Estimates for ideal, clean interfaces

At the surrogate r2SCAN+rVV10 level, the cubic tetrairon nitride (110)/cubic cobalt(100) interface shows a work of separation of 4.68 J/m². According to surrogate r2SCAN+rVV10, the cubic silver(110)/monoclinic scandium niobate (010) interface (remark: this method failed a lab check: work of separation) has a work of separation of 0.69 J/m².